Estimates for ideal, clean interfaces

| Compound | Theory | Remark | Result |
|---|---|---|---|
| tetragonal Sn (110) covered by tetragonal Co2B (101) | ML-predicted r2SCAN+rVV10 | - | ideal work of separation (W_sep) 2.8 J/m^2 |
| interface between Ta (110) and Y-terminated YB2 (11−21) | ML-predicted r2SCAN+rVV10 | this method has passed no lab check, and failed one on pairs that react | separation work 2.32 J/m^2 |